Machine-learning estimates for real and hypothetical materials (not simulated directly)

Calculations on CaCo4Te4O12Cl2 in C2/c with ML-r2SCAN+U (remark: without LO-TO splitting) yield a maximum zone-center phonon frequency (no LO-TO splitting) of 813 1/cm. Calculations on W3O13P2 in P6_3/m with ML-r2SCAN+U (remark: without LO-TO splitting) yield a maximum zone-center phonon frequency (no LO-TO splitting) of 1177 1/cm. Calculations on Rb8OBr3Cl3 in R-3m with ML-r²SCAN (remark: without LO-TO splitting) yield a maximum zone-center phonon frequency (no LO-TO splitting) of 244 1/cm. With ML-r²SCAN, we obtain for TcKRbF6 in P-31c (remark: without LO-TO splitting) a maximum zone-center phonon frequency (no LO-TO splitting) of 587 1/cm. With ML-r²SCAN, we obtain for Mg2ScSe3 in C2/m (remark: without LO-TO splitting) a maximum zone-center phonon frequency (no LO-TO splitting) of 288 1/cm. With ML-r2SCAN+rVV10, we obtain for Cd17Br32 in R-3m (remark: without LO-TO splitting) a maximum zone-center phonon frequency (no LO-TO splitting) of 189 1/cm. With ML-r²SCAN, we obtain for SiTiRhAl in F-43m (remark: without LO-TO splitting) a maximum zone-center phonon frequency (no LO-TO splitting) of 344 1/cm. Calculations on MnRhSrO6 in P312 with ML-PBEsol+U (remark: without LO-TO splitting) yield a maximum zone-center phonon frequency (no LO-TO splitting) of 667 1/cm. With ML-r²SCAN, we obtain for InAuMgS2 in P3m1 (remark: without LO-TO splitting) a maximum zone-center phonon frequency (no LO-TO splitting) of 338 1/cm. Calculations on Ru3Sr6O14 in P3 with ML-r²SCAN (remark: without LO-TO splitting) yield a maximum zone-center phonon frequency (no LO-TO splitting) of 798 1/cm. Calculations on ZnTa2O6 in P21/c with ML-r2SCAN+U (remark: without LO-TO splitting) yield a maximum zone-center phonon frequency (no LO-TO splitting) of 909 1/cm. Calculations on Tl3Ba10K2F25 in Pm with ML-r2SCAN+rVV10 (remark: without LO-TO splitting) yield a maximum zone-center phonon frequency (no LO-TO splitting) of 350 1/cm. With ML-r²SCAN, we obtain for RaGe6ON8 in Imm2 (remark: without LO-TO splitting) a maximum zone-center phonon frequency (no LO-TO splitting) of 963 1/cm. Calculations on MgSrO2 in Fdd2 with ML-r²SCAN (remark: without LO-TO splitting) yield a maximum zone-center phonon frequency (no LO-TO splitting) of 654 1/cm. Calculations on anti-Th3P4-type Bi3Gd4 with ML-r2SCAN+rVV10 (remark: without LO-TO splitting) yield a maximum zone-center phonon frequency (no LO-TO splitting) of 141 1/cm. With ML-r2SCAN+rVV10, we obtain for TlNa5Cl6 in C2/m (remark: without LO-TO splitting) a maximum zone-center phonon frequency (no LO-TO splitting) of 224 1/cm. Calculations on SnMgF6 in R-3 with ML-r²SCAN (remark: without LO-TO splitting) yield a maximum zone-center phonon frequency (no LO-TO splitting) of 614 1/cm. With ML-r²SCAN, we obtain for MgTiNi2Bi2 in I-42d (remark: without LO-TO splitting) a maximum zone-center phonon frequency (no LO-TO splitting) of 252 1/cm. With ML-r²SCAN, we obtain for Ag6CaF8 in R-3 (remark: without LO-TO splitting) a maximum zone-center phonon frequency (no LO-TO splitting) of 394 1/cm. With ML-r²SCAN, we obtain for BaCl2 in Pnma (remark: without LO-TO splitting) a maximum zone-center phonon frequency (no LO-TO splitting) of 209 1/cm. With ML-r²SCAN, we obtain for Pr2O2S in I4/mmm (remark: without LO-TO splitting) a maximum zone-center phonon frequency (no LO-TO splitting) of 469 1/cm. With ML-r²SCAN, we obtain for Pt4ZrHf2Sb4 in I-42m (remark: without LO-TO splitting) a maximum zone-center phonon frequency (no LO-TO splitting) of 221 1/cm. Calculations on NbCuCs2S4 in Fddd with ML-r2SCAN+rVV10 (remark: without LO-TO splitting) yield a maximum zone-center phonon frequency (no LO-TO splitting) of 444 1/cm. With ML-r2SCAN+rVV10, we obtain for SnCdSbP in R3m (remark: without LO-TO splitting) a maximum zone-center phonon frequency (no LO-TO splitting) of 320 1/cm. Calculations on In2Te3O12 in Pbcn with ML-HSE (remark: without LO-TO splitting) yield a maximum zone-center phonon frequency (no LO-TO splitting) of 906 1/cm. Calculations on Mn15O16 in P1 with ML-r2SCAN+U (remark: without LO-TO splitting) yield a maximum zone-center phonon frequency (no LO-TO splitting) of 554 1/cm. With ML-r2SCAN+U, we obtain for β-FeB4O7 (remark: without LO-TO splitting) a maximum zone-center phonon frequency (no LO-TO splitting) of 1194 1/cm. Calculations on VLi3Te4 in P-43m with ML-r²SCAN (remark: without LO-TO splitting) yield a maximum zone-center phonon frequency (no LO-TO splitting) of 368 1/cm. Calculations on Ca2La2Ge6Se10S in Pm with ML-r2SCAN+rVV10 (remark: without LO-TO splitting) yield a maximum zone-center phonon frequency (no LO-TO splitting) of 289 1/cm. With ML-r²SCAN, we obtain for Ga7Al4ScY4S24 in C2/c (remark: without LO-TO splitting) a maximum zone-center phonon frequency (no LO-TO splitting) of 468 1/cm. Calculations on UY2Rb3Te3S3 in Pnma with ML-r2SCAN+rVV10 (remark: without LO-TO splitting) yield a maximum zone-center phonon frequency (no LO-TO splitting) of 286 1/cm. With ML-r2SCAN+rVV10, we obtain for ZrCuNaS3 in Pnma (remark: without LO-TO splitting) a maximum zone-center phonon frequency (no LO-TO splitting) of 350 1/cm.